Estimates only: a machine-learned model predicted what each named method would give, and no value below is a calculation or measurement. Some random noise has been added.

Evaluating the relaxed separation work (lower of the values for leaving the impurity on the film or on the substrate) for the Cr(110)/LaScO₃(100) interface after the addition of F at 2/3 monolayer coverage (remark: not checked against measurements) with ML-predicted r2SCAN meta-GGA gives 0.85 J/m2.
Our ML-predicted r2SCAN meta-GGA estimate of the solute segregation energy (energy with the dopant at its preferred interface site less that with it in the semiconductor) for an interstitial Sc atom at the buried interface of Mo-covered SiGe(100) (remark: an idealized interface) is -2.7 eV.
For interstitial Ru at the interface that Ge(110) forms with AuGa (remark: an idealized interface), we find the ML-predicted r2SCAN meta-GGA dopant segregation energy (best interface site relative to the semiconductor interior, negative if the interface is preferred) to be -1.3 eV.
Note on a single Co interstitial at the plane of contact between Lu₃Si₅ and Si(111) (remark: an idealized interface): segregation energy (energy change on moving the dopant from inside the semiconductor to its most stable interface site) with ML-predicted r2SCAN meta-GGA is -1.6 eV.
If you need the association energy (neutral pair from neutral constituents, positive = bound) for an aluminum-on-boron substitution complexed with a fluorine interstitial defect (Al_B–Fᵢ) in hexagonal BN, ML-predicted HSE06 hybrid DFT gives about 1.9 eV.
Within the ML-predicted r²SCAN+rVV10 approximation, the separation energy per unit area (after relaxation, impurity kept on the side that minimizes the energy) for the Pd(111)/MoO₂(1̄01) stack with an amount of N equivalent to 1/2 ML between the layers (remark: this method has passed no lab check, and failed one on pairs that react) takes the value 1.20 J/m2.
ML-predicted HSE06 hybrid DFT puts the Eb (neutral defects, > 0 is attractive) for S_{i}–Na_{i} in Si-I at about 1.5 eV.
Our ML-predicted HSE06 hybrid DFT estimate of the binding energy for neutral pair from neutral constituents (energy released on pairing) for the complex formed by substitutional Nb and substitutional Au in α-germanium is about 0.47 eV.
The value we adopt for the ML-predicted r²SCAN+rVV10 relaxed interfacial work of separation of rock salt-structured TaN(110) coated with Cr(110), with 9.8 atoms/nm² of O at the boundary (remark: this method has passed no lab check, and failed one on pairs that react) is 1.64 J/m2.
